# Properties predicted by machine learning for real and hypothetical materials

With ML-r2SCAN, we obtain for chromium in tantalum at 550 K a free energy of segregation to grain boundaries of -0.62 eV.
Calculations on Mo solute in hcp Co at 900 K with ML-r2SCAN yield a free energy of segregation to grain boundaries of -0.25 eV.
Calculations on chlorine in silver at 800 K with ML-r2SCAN yield a free energy of segregation to grain boundaries of -0.47 eV.
Calculations on osmium in platinum at 700 K with ML-r2SCAN yield a free energy of segregation to grain boundaries of 0.02 eV.
Calculations on Co in Pt at 600 K with ML-r2SCAN yield a free energy of segregation to grain boundaries of 0.05 eV.
With ML-r2SCAN, we obtain for N in Rh at 450 K a free energy of segregation to grain boundaries of -0.94 eV.
With ML-r2SCAN, we obtain for strontium in copper at 850 K a free energy of segregation to grain boundaries of -1.93 eV.
With ML-r2SCAN, we obtain for strontium in palladium at 650 K a free energy of segregation to grain boundaries of -1.05 eV.
With ML-r2SCAN, we obtain for hydrogen in tungsten at 600 K a free energy of segregation to grain boundaries of -1.42 eV.
With ML-r2SCAN, we obtain for hydrogen in palladium at 400 K a free energy of segregation to grain boundaries of -0.15 eV.
Calculations on chromium in nickel at 500 K with ML-r2SCAN yield a free energy of segregation to grain boundaries of -0.19 eV.
Calculations on gallium in titanium at 550 K with ML-r2SCAN yield a free energy of segregation to grain boundaries of -0.24 eV.
Calculations on thallium in tungsten at 500 K with ML-r2SCAN yield a free energy of segregation to grain boundaries of -1.90 eV.
Calculations on iodine in gold at 800 K with ML-r2SCAN yield a free energy of segregation to grain boundaries of -0.66 eV.
With ML-r2SCAN, we obtain for oxygen in nickel at 750 K a free energy of segregation to grain boundaries of -1.29 eV.
With ML-r2SCAN, we obtain for chlorine in tungsten at 500 K a free energy of segregation to grain boundaries of -2.81 eV.
Calculations on gold in nickel at 550 K with ML-r2SCAN yield a free energy of segregation to grain boundaries of -0.61 eV.
Calculations on Zn solute in hcp Co at 650 K with ML-r2SCAN yield a free energy of segregation to grain boundaries of -0.13 eV.
With ML-r2SCAN, we obtain for indium in molybdenum at 650 K a free energy of segregation to grain boundaries of -0.92 eV.
With ML-r2SCAN, we obtain for Ca in Cu at 450 K a free energy of segregation to grain boundaries of -1.41 eV.
Calculations on Tc in Ta at 650 K with ML-r2SCAN yield a free energy of segregation to grain boundaries of -0.18 eV.
Calculations on V solute in hcp Co at 600 K with ML-r2SCAN yield a free energy of segregation to grain boundaries of -0.16 eV.
With ML-r2SCAN, we obtain for titanium in ruthenium at 800 K a free energy of segregation to grain boundaries of -0.28 eV.
With ML-r2SCAN, we obtain for oxygen in titanium at 450 K a free energy of segregation to grain boundaries of -0.12 eV.